| compound | space group | functional | birefringence |
|---|---|---|---|
| Hf2MnMgO6 | C2/c, monoclinic | ML-r2SCAN+U and HSE06 | 0.061 |
| Na3KSi4B4O16 | P-1, triclinic | ML-HSE06 | 0.027 |
| Cs2PbSi | I-42d | ML-r²SCAN | 0.095 |
| MoNiY2O6 | P2_1/c, monoclinic | ML-HSE06 | 0.071 |
| Si10H24CdCl2N4S2 | P-1, triclinic | ML-r2SCAN and r2SCAN+rVV10 | 0.089 |
| BeCdS2 | Pmc2_1, orthorhombic | ML-r²SCAN | 0.085 |
| Ga6K3H12Se4Br | P6_3mc, hexagonal | ML-r²SCAN | 0.030 |
| Sn2Zn2AsP3 | C2, monoclinic | ML-r²SCAN | 0.050 |